Properties predicted by machine learning (not first-principles results)

With ML-r2SCAN, we obtain for CsRbAgIn$_{3}$Te$_{6}$ [C2/c] a predicted band gap of 1.42 eV.
With ML-r2SCAN, we obtain for Nb$_{9}$Ga$_{8}$Si$_{10}$Se$_{6}$ [Cmm2] a predicted band gap of 0.00 eV.
Calculations on NaSrCaGeN3 [C2/c] with ML-r2SCAN yield a predicted band gap of 2.29 eV.
Calculations on AgAl$_{2}$F$_{7}$ [P-1] with ML-r2SCAN yield a predicted band gap of 3.37 eV.